Surrogate-model predictions

## Ca(111) on NbC(110) (rock salt structure)
ML-estimated r2SCAN+rVV10 results
remark: this method has passed no lab check, and failed one on pairs that react
interfacial work of separation: 3.06 J m-2

## monoclinic Ba₃As₁₄ (010)/cubic TlBr (110)
ML-estimated r2SCAN+rVV10 results
interfacial work of separation: 0.37 J m-2

## Ca (001) on top of wurtzite-structured ZnO (11−20)
ML-estimated r2SCAN+rVV10 results
remark: this method failed a lab check: a work of adhesion's change between two substrates
interfacial work of separation: 1.81 J m-2

## cubic GaP (111)B/rhombohedral CdCl₂ (0001)
ML-estimated r2SCAN+rVV10 results
interfacial work of separation: 0.26 J m-2

## P63/mmc Ho(0001) on P63/mmc Os(0001)
ML-estimated r2SCAN+rVV10 results
interfacial work of separation: 4.33 J m-2

## P4/nmm ZrSiS(001) on Pm-3m TbMg(100)
ML-estimated r2SCAN+rVV10 results
interfacial work of separation: 2.02 J m-2

## Pm-3m NbRh3(111) on P42/mnm TiO2(101)
ML-estimated r2SCAN+rVV10 results
remark: this method failed a lab check: work of separation
interfacial work of separation: 2.23 J m-2

## fluorite-type PtIn₂ (111)/rhombohedral NaInS₂ (10-14)
ML-estimated r2SCAN+rVV10 results
remark: this method failed a lab check: work of separation
interfacial work of separation: 0.62 J m-2

## Fd-3m YPt2(110) on P4132 Mo3Al2C(110)
ML-estimated r2SCAN+rVV10 results
interfacial work of separation: 3.94 J m-2

## orthorhombic Cd₂GeAs₄ (001)/cubic LiCl (100)
ML-estimated r2SCAN+rVV10 results
interfacial work of separation: 0.28 J m-2

## P63mc MoN(11-20) on Pm-3m ZrIr3(111)
ML-estimated r2SCAN+rVV10 results
interfacial work of separation: 4.48 J m-2

## rock-salt InTe (110)/fcc Pt (100)
ML-estimated r2SCAN+rVV10 results
interfacial work of separation: 2.52 J m-2